Surrogate-model predictions

surrogate HSE06 gives the 1NN complex of a single Na atom replacing B with a single F atom replacing N in h-BN a pair binding energy (F_N(0) + Na_B(-2) → F_N–Na_B(-2)) of 3.32 eV.
ML-HSE06 predicts that the 1NN complex of a single Na atom replacing Hf with the F interstitial in HfZrO4 (Pc) (an ordered alloy) has a binding energy (Fermi level at the conduction band's bottom) of 0.25 eV.